ML estimates for possibly hypothetical materials (not first-principles results):

melt-quenched amorphous Si<sub>17.2</sub>Al<sub>14.5</sub>Li<sub>5.1</sub>Ba<sub>2.3</sub>O<sub>60.9</sub>
functional: ML-r2SCAN+rVV10
remark: a learned potential made the glass
formation energy: -3.05 eV/atom

melt-quenched amorphous IGTO (In:Sn:Ga = 74:17:9)
functional: ML-r2SCAN+rVV10
remark: a learned potential made the glass
formation energy: -1.79 eV/atom

melt-quenched amorphous Si<sub>19.8</sub>La<sub>8.7</sub>Zr<sub>6.3</sub>O<sub>65.2</sub>
functional: ML-r2SCAN+rVV10
remark: a learned potential made the glass
formation energy: -3.31 eV/atom

amorphous Co32Cr29P27Nb12
functional: ML-r2SCAN
remark: a learned potential made the glass
formation energy: -0.24 eV/atom

melt-quenched amorphous Nb<sub>15.4</sub>Bi<sub>9.4</sub>Zr<sub>5</sub>Zn<sub>3.7</sub>O<sub>66.4</sub>
functional: ML-r2SCAN+rVV10
remark: a learned potential made the glass
formation energy: -2.55 eV/atom

melt-quenched amorphous Ti<sub>29.7</sub>Zr<sub>3.7</sub>O<sub>66.7</sub>
functional: ML-r2SCAN+rVV10
remark: a learned potential made the glass
formation energy: -3.34 eV/atom

melt-quenched amorphous indium-arsenic-selenium (15 at.% In, 31 at.% As and 54 at.% Se)
functional: ML-r2SCAN+rVV10
remark: a learned potential made the glass
formation energy: -0.22 eV/atom

amorphous Te70Nb30 oxide
functional: ML-r2SCAN+rVV10
remark: a learned potential made the glass
formation energy: -1.67 eV/atom